Estimates for ideal, clean interfaces

R-3m Bi2Te2Se(0001)/Fd-3m C(111) stack by ML-estimated r2SCAN+rVV10 => interface separation energy 1 J/m²
P6/mmm ScB2(0001) on Fm-3m MgS(100) by ML-estimated r2SCAN+rVV10 (remark: this method failed a lab check: work of separation) => interface separation energy 1.5 J/m²
Pm-3m Cu3Au(111) on Pm-3m Fe4N(100) by ML-estimated r2SCAN+rVV10 => interface separation energy 3.4 J/m²
Pm-3m Ni3Si(100) on I4/mmm NbGa3(101) by ML-estimated r2SCAN+rVV10 => interface separation energy 4.1 J/m²
Pm-3m LaPd3(100)/P4/mcc NbTe4(100) stack by ML-estimated r2SCAN+rVV10 => interface separation energy 2 J/m²
P63/mmc AuSn(10-11)/Pmn21 AgCd2GaS4(110) stack by ML-estimated r2SCAN+rVV10 (remark: this method failed a lab check: work of separation) => interface separation energy 0.7 J/m²
P63/mmc Ru(0001) on R-3m Th3N4(0001) by ML-estimated r2SCAN+rVV10 (remark: this method failed a lab check: work of separation) => interface separation energy 2.1 J/m²
Immm V3B4(001)/I4/mmm Y2BiO2(101) stack by ML-estimated r2SCAN+rVV10 => interface separation energy 2.1 J/m²